Estimated by a model fitted to DFT

β-gallium oxide, C at the O position paired with interstitial Fe by ML-HSE06 -> pairing energy (Fermi level at the host's own trapped hole's level, > 0 is attractive) -2.18 eV
monoclinic hafnium oxide in P2_1/c, Lu at the Hf position paired with N at the O position by ML-HSE06 -> pairing energy (Fermi level at the host's own trapped hole's level, > 0 is attractive) 1 eV
θ-alumina in C2/m, K at the Al position paired with interstitial Li by ML-estimated HSE06 -> pairing energy (K(Al)^+ + Li(i)^+ ⇌ (K(Al)–Li(i))^2+, > 0 is attractive) 0.23 eV
wurtzite AlN in P63mc, Ca on Al's site next to Nb on Al's site by ML-estimated HSE06 -> pairing energy (Ca(Al)^- + Nb(Al)^0 ⇌ (Ca(Al)–Nb(Al))^-, > 0 is attractive) 0.18 eV
rutile germanium dioxide in P4_2/mnm, Zr at the Ge position paired with a Ge monovacancy by ML-HSE06 (remark: shallow levels aren't counted) -> ε(3-/4-) − E_v 2.1 eV
silicon-I, interstitial H paired with interstitial vanadium by estimated HSE06 -> pairing energy (H(i)^0 + vanadium(i)^+ ⇌ (H(i)–vanadium(i))^+, > 0 is attractive) 1.86 eV
C (carbon) in Fd-3m, B–vacancy pair by ML-HSE06 (remark: shallow levels aren't counted) -> ε(0/-) − E_v 1.56 eV
m-zirconia, Sc at the Zr position paired with interstitial Co by ML-predicted HSE06 (remark: shallow levels aren't counted) -> ε(+/0) − E_v 2.95 eV